Rough figures, taken from calculations and perturbed at random

| Formula | Space group | System | Theory | Remark | Result |
|---|---|---|---|---|---|
| HfSiO4 | I41/amd | 1NN complex of a vacant O site with an empty O lattice site | approximate HSE06 | - | energy of the -2/-3 transition above the valence band top 6.4 eV |
| 4H-SiC | P63mc | Be at a Si site beside a B_C substitution | approximate HSE06 | B_C–Be_Si(+3) can rearrange into a lower defect; B_C–Be_Si(+2) can rearrange into a lower defect; B_C–Be_Si(+2) has rearranged away from the named sites; B_C–Be_Si can rearrange into a lower defect | transition level above valence band (+3/+2) 0.23 eV |